Output of a DFT surrogate for real and hypothetical materials (not first-principles results).

crystal	space group	method	remark	result
CaMg₅Sn₂	Immm	ML-DFT-r2SCAN	-	volume-normalised absorption cross-section of a small spherical particle in water over 700–1350 nm 3.82 μm²/μm³
Sr₃Al₂N₄	C2/c	ML-DFT-r2SCAN	-	highest long-wavelength LO phonon frequency ωLO 740 cm^-1
BaNiBi₃	P4/mbm	ML-r2SCAN+rVV10	-	mean atomic volume 28.9 Å^3/atom
Zn₅Ga₂	Pmm2	ML-DFT-r2SCAN	probably metallic, and in good metals electrons carry most of the heat	κph,min 0.657 W/(m K)